According to ML-r2SCAN+rVV10, tetragonal BaCuAgBiSb (P4/nmm) has a shear modulus of 25.6 GPa.
According to ML-r2SCAN+rVV10, pyrochlore Pr2Hf2O7 has a bulk modulus of 181 GPa.
At the ML-r2SCAN+rVV10 with HSE06 band edges level, monolayer WSe2 on NbN(100) (remark: this method failed a lab check) shows an electron barrier of 0.32 eV.
According to ML-r²SCAN, rhombohedral MgGaAsS (R3m) has a hole mass of 0.47 m_e.
At the ML-HSE06 level, C8H6MgO5 (P21/c) shows an estimated band gap of 4.37 eV.
According to ML-r²SCAN, a dilute Cu dopant in fcc cobalt metal has a heat of solution from its element of 0.46 eV.
At the ML-r2SCAN+rVV10 level, CsLiUS3 (Cmcm) shows an estimated band gap of 0.61 eV.
At the ML-r²SCAN level, hexagonal Y3MgAg3Sn2 (P-62m) shows a bulk modulus of 73 GPa.
According to ML-r2SCAN+rVV10 with HSE06 band edges, tellurium-site fluorine in orthorhombic ScInTe3 (Cmc21) (in the growth that favours it most) (remark: further charges may be stable) has a formation energy with Fermi level in mid gap of 1.37 eV.
According to ML-r²SCAN, monoclinic K4Cu3As2IrO11 (P21/c) has an electron effective mass of 7.7 m_e.
At the ML-HSE06 on a learned potential's paths level, Sr_i migration in trigonal Sr3In3Ge2SbO14 (P321) (ion charge: 2, path: the easiest) shows a migration barrier of 0.46 eV.
According to ML-r2SCAN+rVV10 with HSE06 band edges, BaSiO3(001) covered by CdCl2(0001) has a valence offset (film less substrate) of -2.24 eV.